Rough figures, taken from calculations and perturbed at random.

Method: approximate HSE06; property: Ec − ε(-1/-2); structure: the C_O–V_O complex in alpha-quartz O2Si (remark: C_O–v_O(-1) has rearranged away from the named sites; C_O–v_O(-2) has rearranged away from the named sites); value: 2.06 eV.
For the Ge_Zr–Hf_Zr complex in m-O2Zr, the Ec − ε(0/-2) at the approximate HSE06 level of theory is 1.68 eV.
The value we adopt for the approximate HSE06 Ec − ε(-4/-7) of the W_Hf–V_Zr complex in ordered Hf0.5Zr0.5O2 (Pc, alloy in an ordered configuration) (remark: some electrons of W_Hf–v_Zr(-7) may be the host's own; W_Hf–v_Zr(-7) may not be converged; a level of W_Hf–v_Zr may be missing) is about -0.3 eV.
Evaluating the Ec − ε(+2/+1) for Mg_Hf in monoclinic HfO2 (P2_1/c) (remark: the host may rearrange around Mg_Hf(+2); the host may rearrange around Mg_Hf(+1)) with approximate HSE06 gives about 5.7 eV.
We report the approximate HSE06 Ec − ε(+3/+2) for the N_O–Zn_Al complex in sapphire (Al2O3) (remark: the host may rearrange around N_O–Zn_Al(+3)) as 7.27 eV.
Applied to P on Si's site next to a vacancy of Si in 3C-SiC (F-43m) (remark: P_Si–v_Si can rearrange into a lower defect), approximate HSE06 gives the Ec − ε(0/-1) as about 0.19 eV.
The table lists the approximate HSE06 Ec − ε(+1/0) for the Al_Zr–H_i complex in monoclinic O2Zr as 5.02 eV.
If you need the Ec − ε(-4/-6) for the N_i–N_i complex in monoclinic HfO2 (remark: the host may rearrange around N_i–N_i(-4); N_i–N_i(-4) may not be converged; N_i–N_i(-6) can rearrange into a lower defect; N_i–N_i(-6) is lower with its parts further apart; the host may rearrange around N_i–N_i(-6); N_i–N_i(-6) may not be converged), approximate HSE06 gives about 0.48 eV.
In approximate HSE06, the Ec − ε(0/-1) associated with the B_Mg–V_O complex in MgO (Fm-3m) (remark: B_Mg–v_O can rearrange into a lower defect) is 0.93 eV.
When V_O in N2OSi2 (Cmc2_1) is treated with approximate HSE06, the Ec − ε(-1/-2) is 0.1 eV.
Turning to In on Ge's site next to a vacancy of Ge in diamond-cubic Ge (Fd-3m), the approximate HSE06 Ec − ε(-2/-3) amounts to -0.1 eV.
With approximate HSE06, the Ec − ε(+4/+3) for N on O's site next to interstitial F in monoclinic HfO2 (P21/c) (remark: N_O–F_i(+4) can rearrange into a lower defect; the host may rearrange around N_O–F_i(+4); N_O–F_i(+3) can rearrange into a lower defect; the host may rearrange around N_O–F_i(+3); N_O–F_i can rearrange into a lower defect) is 4.7 eV.
